crystal & space group & theory & minimum plasma energy ħω_p [eV] \\
\hline
Mg3TiNb3N8 & R-3m & ML-r²SCAN & 2.67 \\